Surrogate-model predictions

estimated r²SCAN+rVV10 gives the cubic Nb3Au(100)/hexagonal Ta2GaC(0001) interface a work of separation of 5 J m⁻².

estimated r²SCAN+rVV10 gives the tetragonal Ba2ZrS4(001)/orthorhombic P2O5(100) interface a work of separation of 0.31 J m⁻².

estimated r²SCAN+rVV10 predicts that R3m BaTiO3(11-20) on P-4m2 HgCdTe2(100) [zincblende (110)] has a work of separation of 0.43 J m⁻².

estimated r²SCAN+rVV10 predicts that the rhombohedral AgScO2(0001)/orthorhombic LaCrO3(110) interface has a work of separation of 1.87 J m⁻².